Surrogate-model predictions

bixbyite In2O3, complex of Nb replacing an In atom and Si in place of one In atom; surrogate HSE06; binding energy (positive if they attract) (between neutral defects) -0.08 eV
β-Ga2O3 in C2/m, 1NN complex of the Sn-on-Ga substitution with Ba on the Ga sublattice; ML-predicted HSE06; binding energy (attraction positive) for Ba_Ga(0) + Sn_Ga(+1) → Ba_Ga–Sn_Ga(+1) 0.11 eV
HfSiO4 in I41/amd, La replacing a Si atom beside I at an O site; ML-estimated HSE06; binding energy (positive if they attract) (I_O(-1) + La_Si(-1) → I_O–La_Si(-2)) 0.5 eV
SiC in F-43m, Zn migration by the vacancy mechanism, 3C, on C's site, paired with a vacancy of C, charge +2; ML-predicted r2SCAN; migration energy 4.89 eV
monoclinic HfO2, complex of In on the Hf sublattice and the Hf monovacancy at nearest-neighbour separation; estimated HSE06 (remark: shallow levels aren't counted); +1/0 ionization level above the VBM 0.66 eV
Si in Fd-3m, Ta migration by the vacancy mechanism, diamond-cubic, on Si's site, paired with a vacancy of Si, charge -1; ML-predicted r2SCAN; migration barrier 2.25 eV
HfZrO4 in Pc, Ga substituting for Hf next to substitutional Si on the Zr sublattice, an ordered alloy; ML-predicted HSE06; energy lowering upon pairing, Ga_Hf(-1) + Si_Zr(+1) → Ga_Hf–Si_Zr(0) 0.61 eV
orthorhombic Si2N2O, complex of Sn at a site normally held by Si and a vacant N site at nearest-neighbour separation; estimated HSE06 (remark: shallow levels aren't counted); transition level above valence band (-1/-2) 5.63 eV
LaAlO3 in R-3c, Sn_int in charge state +4, rhombohedral; ML-predicted r2SCAN; activation energy for migration 2.28 eV
fluorite CaF2, substitutional Si on the Ca site paired with the F_i defect at nearest-neighbour distance; surrogate HSE06; binding energy (positive if they attract) (Si_Ca(+2) + F_i(0) → Si_Ca–F_i(+2)) 0.43 eV
zinc-blende CdTe, 1NN complex of the In_Cd substitutional defect with substitutional C on the Te site; surrogate HSE06; binding energy evaluated at the valence band's top 0.3 eV
alpha-quartz GeO2 in P3121, Mg_Ge-P_Ge complex; ML-HSE06; complex binding energy with E_F at the conduction band's bottom 1.65 eV